Surrogate-model predictions

According to ML-predicted r2SCAN+rVV10, the tetragonal NbPd$_{3}$(001)/orthorhombic Pd$_{3}$Te$_{2}$(021) interface has a work of separation of 3.5 J m-2. At the ML-predicted r2SCAN+rVV10 level, the cubic LaMg(100)/orthorhombic SrHfO$_{3}$(101) interface (remark: this method failed a lab check: work of separation) shows a work of separation of 2.3 J m-2. According to ML-predicted r2SCAN+rVV10, the orthorhombic Hf$_{3}$AlN(001)/hexagonal Pm(0001) interface has a work of separation of 2.6 J m-2. According to ML-predicted r2SCAN+rVV10, Fm-3m Co2MnSi(110) on Pnma SrNbO3(100) has a work of separation of 2.6 J m-2. According to ML-predicted r2SCAN+rVV10, the orthorhombic Ni$_{2}$Si(101)/cubic PbF$_{2}$(111) interface (remark: this method failed a lab check: work of separation) has a work of separation of 1 J m-2. At the ML-predicted r2SCAN+rVV10 level, Pm-3m YAg(100) on Fm-3m HoS(100) shows a work of separation of 1.5 J m-2. At the ML-predicted r2SCAN+rVV10 level, the cubic V$_{3}$Sb(100)/body-centered cubic W(100) interface shows a work of separation of 5.5 J m-2. According to ML-predicted r2SCAN+rVV10, the cubic LuMg(100)/tetragonal Hf$_{2}$Si(211) interface has a work of separation of 2.7 J m-2.